Surrogate-model predictions

* monoclinic HfO2, Na occupying one Hf site next to a vacancy on the Hf sublattice: surrogate HSE06 (remark: shallow levels aren't counted) transition level above valence band (-3/-5) 2.52 eV
* InGaZnO4 (P2/m), 1NN complex of As on the O sublattice with the In_i defect, an ordered alloy: surrogate HSE06 (remark: shallow levels aren't counted) location of ε(+2/0) above the valence band edge 2.87 eV